Surrogate-model predictions for possibly hypothetical materials (not calculations)

With ML-r2SCAN, we obtain for the point defect $\mathrm{Va_{Fe}}^{×}$ in Zr$_{6}$FeIn$_{2}$ (P$\bar{6}$2m) (Fe-rich) a ΔE$_{f}$ of 1.24 eV.
Calculations on the point defect $\mathrm{Va_{Be}}^{×}$ in Be$_{2}$GeSiAs$_{4}$ (I$\bar{4}$) (Be-rich) with ML-r2SCAN+rVV10 yield a ΔE$_{f}$ of 2.77 eV.
With ML-r2SCAN+U+rVV10, we obtain for the point defect $\mathrm{Va_{Ru}}^{×}$ in Fe$_{3}$RuO$_{6}$ (Ia$\bar{3}$) (Ru-rich) a ΔE$_{f}$ of 2.13 eV.
Calculations on the point defect $\mathrm{Va_{Sb}}^{×}$ in Hf$_{2}$SbN (Cmcm) (Sb-rich) with ML-r2SCAN yield a ΔE$_{f}$ of 2.15 eV.
Calculations on the point defect $\mathrm{Va_{Bi}}^{×}$ in Sm$_{2}$Ti$_{3}$Bi$_{2}$Pd$_{3}$Se$_{4}$ (P1) (Bi-rich) with ML-r2SCAN yield a ΔE$_{f}$ of 2.03 eV.
Calculations on a neutral Ga vacancy in Al7Ga8Hg4Pt (Cm) (Ga-rich) with ML-r2SCAN yield a ΔE$_{f}$ of 0.22 eV.
Calculations on the point defect $\mathrm{Va_{Ge}}^{×}$ in FeNi$_{6}$Ge (Fm$\bar{3}$m) (Ge-rich) with ML-r2SCAN yield a ΔE$_{f}$ of 2.69 eV.
With ML-r2SCAN, we obtain for the point defect $\mathrm{Va_{Sc}}^{×}$ in Sc$_{2}$VPd$_{22}$ (Cmm2) (Sc-rich) a ΔE$_{f}$ of 4.86 eV.
With ML-r2SCAN, we obtain for a neutral Zn vacancy in Zn4Se3S (P-43m) (Zn-rich) a ΔE$_{f}$ of 3.89 eV.
Calculations on the point defect $\mathrm{Va_{Rh}}^{×}$ in WRhPt$_{6}$ (I4/mmm) (Rh-rich) with ML-r2SCAN yield a ΔE$_{f}$ of 1.15 eV.
Calculations on the point defect $\mathrm{Va_{Ca}}^{×}$ in CaAl$_{2}$GeN$_{4}$ (I$\bar{4}$2m) (Ca-rich) with ML-r2SCAN yield a ΔE$_{f}$ of 6.48 eV.
Calculations on the point defect $\mathrm{Va_{C}}^{×}$ in Ti$_{4}$Ga$_{2}$C$_{3}$ (R$\bar{3}$m) (C-rich) with ML-r2SCAN yield a ΔE$_{f}$ of 2.08 eV.
Calculations on the point defect $\mathrm{Va_{Al}}^{×}$ in Zr$_{3}$Al$_{3}$C$_{5}$ (P6$_{3}$/mmc) (Al-rich) with ML-r2SCAN yield a ΔE$_{f}$ of 3.11 eV.
Calculations on a neutral Te vacancy in Tl2Pb2Te3 (C2/c) (Te-rich) with ML-r2SCAN+rVV10 yield a ΔE$_{f}$ of 1.97 eV.
With ML-LDA, we obtain for the point defect $\mathrm{Va_{Ag}}^{×}$ in Ba$_{6}$Ag$_{2}$Al (Fmmm) (Ag-rich) a ΔE$_{f}$ of 0.56 eV.
With ML-r2SCAN, we obtain for the point defect $\mathrm{Va_{Ca}}^{×}$ in Ca$_{2}$RhNbO$_{6}$ (P2$_{1}$/c) (Ca-rich) a ΔE$_{f}$ of 7.18 eV.
With ML-r2SCAN+rVV10, we obtain for a neutral Se vacancy in Cd2GaSbSe2 (P3m1) (Se-rich) a ΔE$_{f}$ of 2.94 eV.
Calculations on the point defect $\mathrm{Va_{O}}^{×}$ in CoFe$_{2}$O$_{4}$ (Fd$\bar{3}$m) (O-rich) with ML-PBE0 yield a ΔE$_{f}$ of 4.31 eV.
With ML-r2SCAN+rVV10, we obtain for the point defect $\mathrm{Va_{Se}}^{×}$ in WSeC (P$\bar{3}$m1) (Se-rich) a ΔE$_{f}$ of 2.69 eV.
Calculations on a neutral Y vacancy in Y2NiPt3Ge4 (P-4m2) (Y-rich) with ML-r2SCAN yield a ΔE$_{f}$ of 4.20 eV.
Calculations on the point defect $\mathrm{Va_{S}}^{×}$ in LiMnS$_{2}$ (P6$_{3}$/mmc) (S-rich) with ML-r2SCAN yield a ΔE$_{f}$ of 1.27 eV.
With ML-r2SCAN, we obtain for a neutral Sn vacancy in SrRh6Sn4 (P-6m2) (Sn-rich) a ΔE$_{f}$ of 3.27 eV.
With ML-r2SCAN, we obtain for the point defect $\mathrm{Va_{Ga}}^{×}$ in Bi$_{3}$Ga$_{5}$O$_{12}$ (Ia$\bar{3}$d) (Ga-rich) a ΔE$_{f}$ of 6.59 eV.
Calculations on a neutral La vacancy in LaTbMgGa (F-43m) (La-rich) with ML-r2SCAN yield a ΔE$_{f}$ of 1.42 eV.